| Crystal | Symmetry | System | Method | Ionization energy [eV] |
|---|---|---|---|---|
| potassium strontium hafnium telluride K2Sr8Hf7Te37 | I4/mcm, #140 | (101) slab | ML-r²SCAN | 4.46 |